formula & symmetry & method & predicted E$_{gap}$ [eV] \\
\hline
SrLaFe2Ir2Si4 & P4mm & ML-r2SCAN meta-GGA & 0.00 \\